Machine-learning estimates, not calculations

compound	space group	system	theory	migration barrier [eV]
tetragonal SnO	P4/nmm, No. 129	Coᵢ diffusion, q = +3	ML-r2SCAN	1.02
θ-Al₂O₃	C2/m, No. 12	Pᵢ diffusion, q = +3	ML-r2SCAN	1.86
ZnTe	-	Ruᵢ diffusion, q = +4	surrogate r2SCAN	1.38
GaN	-	Siᵢ diffusion, q = 0	surrogate r2SCAN	1.12
zinc-blende BAs	F4̄3m, No. 216	vacancy-mediated Zr diffusion on the B sublattice, q = 0	estimated r2SCAN	4.09
4H-SiC	P6₃mc, No. 186	vacancy-mediated Sc diffusion on the Si sublattice, q = -2	ML-predicted HSE06	3.49
GaSb	F-43m	Sn migration by the vacancy mechanism, zinc-blende, on Ga's site, paired with a vacancy of Ga, charge 0	ML-estimated HSE06	1.81
LaAlO3	R-3c	Ga migration by the interstitial mechanism, rhombohedral, charge +3	ML-predicted HSE06	0.91
MgO	-	Nᵢ diffusion, q = 0	estimated r2SCAN	1.63
rutile GeO₂	P4₂/mnm, No. 136	Bᵢ diffusion, q = +3	estimated r2SCAN	0.97
Si	-	Coᵢ diffusion, q = +2	ML-predicted r2SCAN	0.61
ZrO2	P21/c	Pt migration by the interstitial mechanism, monoclinic, charge +4	surrogate r2SCAN	3.55
Ni	Fm-3m	Pt migration by the vacancy mechanism, fcc, on Ni's site, paired with a vacancy of Ni	ML-estimated r2SCAN	1.45
β-Si₃N₄	P6₃/m, No. 176	Teᵢ diffusion, q = -2	ML-estimated HSE06	0.27
Ga2O3	C2/m	Sb migration by the interstitial mechanism, β-phase, charge +1	surrogate r2SCAN	0.56
bixbyite Sc₂O₃	Ia3̄, No. 206	vacancy-mediated La diffusion on the Sc sublattice, q = -3	ML-predicted r2SCAN	2.93